Estimates for ideal, clean interfaces

At the ML-r2SCAN+rVV10 level, Pm-3m YZn (111) on a Fm-3m Ni (111) substrate shows a work of separation of 3.6 J/m².
According to ML-r2SCAN+rVV10, Fm-3m YSe (100) on an I-42d MgGeP2 (101) substrate (remark: this method failed a lab check: work of separation) has a work of separation of 0.99 J/m².